These calculated values have been blurred a little, so none is exact.

Within approximate PBE0, the E$_{b}$ (positive if bound) for (Sn$_{\mathrm{Si}}$–H$_{\mathrm{i}}$)$^{0}$ from Sn$_{\mathrm{Si}}^{0}$ + H$_{\mathrm{i}}^{0}$ for Sn on Si's site next to interstitial H in α-quartz SiO2 (P3221) comes to 1.8 eV.
With exchange and correlation described by approximate HSE06, the E$_{b}$ (positive if bound) for (C$_{\mathrm{O}}$–Zn$_{\mathrm{Ga}}$)$^{5+}$ from C$_{\mathrm{O}}^{4+}$ + Zn$_{\mathrm{Ga}}^{+}$ for a carbon–zinc defect pair (CO–ZnGa) in beta-Ga$_{2}$O$_{3}$ (C2/m) (remark: the host may rearrange around C_O–Zn_Ga(+5); C_O–Zn_Ga(+5) may not be converged) is about 4.1 eV.
Within approximate r2SCAN, the E$_{b}$ (positive if bound) for (Ta$_{\mathrm{Zr}}$–V$_{\mathrm{O}}$)$^{+}$ from Ta$_{\mathrm{Zr}}^{+}$ + V$_{\mathrm{O}}^{0}$ for a tantalum–vacancy defect pair (TaZr–VO) in monoclinic ZrO$_{2}$ comes to 0.1 eV.
The approximate HSE06 number for the E$_{b}$ (positive if bound) for (Y$_{\mathrm{Ca}}$–Y$_{\mathrm{Ca}}$)$^{2-}$ from Y$_{\mathrm{Ca}}^{-}$ + Y$_{\mathrm{Ca}}^{-}$ of an yttrium–yttrium defect pair (YCa–YCa) in fluorite CaF$_{2}$ (remark: the host may rearrange around Y_Ca–Y_Ca(-2); the host may rearrange around Y_Ca(-1)) is 0.79 eV.
The approximate HSE06 prediction for the E$_{b}$ (positive if bound) for (C$_{\mathrm{Si}}$–P$_{\mathrm{Si}}$)$^{+}$ from C$_{\mathrm{Si}}^{0}$ + P$_{\mathrm{Si}}^{+}$ of a carbon–phosphorus defect pair (CSi–PSi) in 4H-SiC is -0.5 eV.
Approximate HSE06 | a boron–magnesium defect pair (BN–MgB) in h-BN (P6$_{3}$/mmc) (remark: B_N–Mg_B(-3) has rearranged away from the named sites; B_N–Mg_B(-3) may not be converged) | E$_{b}$ (positive if bound) for (B$_{\mathrm{N}}$–Mg$_{\mathrm{B}}$)$^{3-}$ from B$_{\mathrm{N}}^{2-}$ + Mg$_{\mathrm{B}}^{-}$ | about 0.17 eV
